Rough figures, taken from calculations and perturbed at random

ZnO (zinc oxide), nitrogen on the oxygen site adjacent to an oxygen vacancy defect (N_{O}–v_{O}) by approximate HSE -> E_bind (positive = bound) for (N_{O}–v_{O})^{+2} formed from N_{O}^{0} + v_{O}^{+2} 0.26 eV
diamond cubic Si (Fd-3m), Bi on Si's site next to In on Si's site by approximate HSE -> E_bind (positive = bound) for EF at the CBM 0.53 eV
quartz-type GeO2, hafnium on the germanium site adjacent to phosphorus on the germanium site (Hf_{Ge}–P_{Ge}) by approximate HSE -> E_bind (positive = bound) for neutral pair from neutral constituents 0.3 eV
theta-Al2O3, magnesium on the aluminum site adjacent to magnesium on the aluminum site (Mg_{Al}–Mg_{Al}) by approximate HSE -> E_bind (positive = bound) for (Mg_{Al}–Mg_{Al})^{-1} formed from Mg_{Al}^{-1} + Mg_{Al}^{0} 0.03 eV
hexagonal La2O3 (P-3m1), Al on La's site next to Hf on La's site by approximate HSE -> E_bind (positive = bound) for (Al_{La}–Hf_{La})^{+1} formed from Al_{La}^{0} + Hf_{La}^{+1} 0.58 eV
beta-Ga2O3 (C2/m), S on O's site next to a vacancy of Ga by approximate HSE (remark: S_O–v_Ga can rearrange into a lower defect; v_Ga can rearrange into a lower defect) -> E_bind (positive = bound) for (S_{O}–v_{Ga})^{-1} formed from S_{O}^{0} + v_{Ga}^{-1} 2.4 eV
monoclinic HfO2 (P21/c, #14), scandium on the hafnium site adjacent to scandium on the hafnium site (Sc_{Hf}–Sc_{Hf}) by approximate HSE (remark: the host may rearrange around Sc_Hf–Sc_Hf(+2); the host may rearrange around Sc_Hf(+1)) -> E_bind (positive = bound) for Fermi level at the host's own trapped hole's level 1.35 eV
cubic diamond (C), substitutional magnesium atom adjacent to a substitutional nitrogen atom (Mg_{C}–N_{C}) by approximate HSE -> E_bind (positive = bound) for EF at the CBM 2.33 eV
bromellite (BeO), boron on the beryllium site adjacent to a beryllium vacancy defect (B_{Be}–v_{Be}) by approximate HSE -> E_bind (positive = bound) for (B_{Be}–v_{Be})^{-3} formed from B_{Be}^{-1} + v_{Be}^{-2} -0.23 eV
InGaZnO4 (indium gallium zinc oxide) (P2/m, #10), tin on the indium site adjacent to tungsten on the indium site (Sn_{In}–W_{In}), ordered mixed crystal by approximate HSE -> E_bind (positive = bound) for (Sn_{In}–W_{In})^{+3} formed from Sn_{In}^{+1} + W_{In}^{+2} -0.76 eV
fluorite CaF2, oxygen on the fluorine site adjacent to a calcium vacancy defect (O_{F}–v_{Ca}) by approximate HSE (remark: the host may rearrange around O_F–v_Ca(-1); O_F–v_Ca can rearrange into a lower defect; the host may rearrange around O_F(+1)) -> E_bind (positive = bound) for (O_{F}–v_{Ca})^{-1} formed from O_{F}^{+1} + v_{Ca}^{-2} 1.57 eV